Surrogate-model predictions

P63/mmc Ru(10-10) on I4/mcm Ta5Si3(110) / ML-predicted r2SCAN+rVV10 / work of separation 5.46 J/m²
hexagonal AlN(11-20)/monoclinic HfS₃(001) junction / ML-predicted r2SCAN+rVV10 / work of separation 0.39 J/m²
cubic PtAl(111)/cubic Fe(110) junction / ML-predicted r2SCAN+rVV10 / work of separation 3.4 J/m²
Pm-3m Ti3AlN(110) on P63/mmc MoS2(0001) / ML-predicted r2SCAN+rVV10 (remark: this method failed a lab check: work of separation) / work of separation 2.25 J/m²